crystal  method  remark  hole barrier from the first layer into the second [eV]
interface of Al0.8125Ga0.1875P with In0.375Ga0.625P on a (001) In0.1875Ga0.8125P substrate  ML-HSE06 + SOC  this method failed a lab check  -0.51
interface of In0.125Ga0.875As with Hg0.3125Cd0.1875Mg0.5S0.3125Se0.6875 on a (001) GaAs substrate  ML-HSE06 + SOC  this method failed a lab check  1.01
In0.3125Ga0.6875As0.0625Sb0.9375/MgSe on GaSb(001)  ML-HSE06 + SOC  this method failed a lab check  2.34
interface of AlAs with In0.125Ga0.875As on a (110) GaSb substrate  ML-HSE06 + SOC  this method failed a lab check  -0.49
interface of In0.0625Ga0.9375P with AlAs0.5625P0.4375 on a (001) GaP substrate  ML-HSE06 + SOC  this method failed a lab check  0.18
interface of CdS0.75Te0.25 with In0.3125Al0.5Ga0.1875As on a (001) In0.25Ga0.75As substrate  ML-HSE06 + SOC  this method failed a lab check  -0.36
interface of GaSb with In0.0625Al0.6875Ga0.25Sb on a (001) InP substrate  ML-HSE06 + SOC  this method failed a lab check  0.29
interface of In0.875Al0.125P with ZnS0.375Te0.625 on a (001) GaAs0.75Sb0.25 substrate  ML-HSE06 + SOC  this method failed a lab check  -0.27
In0.5Al0.5As/In0.875Al0.125As0.3125P0.6875 on InP(001)  ML-HSE06 + SOC  this method failed a lab check  0.07
interface of Al0.25Ga0.75As0.6875Sb0.3125 with In0.0625Al0.9375As0.4375Sb0.5625 on a (001) In0.375Al0.625As substrate  ML-HSE06 + SOC  this method failed a lab check  0.06
interface of GaAs0.8125P0.1875 with In0.3125Al0.6875Sb on a (001) CdTe substrate  ML-HSE06 + SOC  this method failed a lab check  0.22
Al0.625Ga0.375Sb/In0.25Al0.75As0.625Sb0.375 on GaSb(110)  ML-HSE06 + SOC  this method failed a lab check  0.32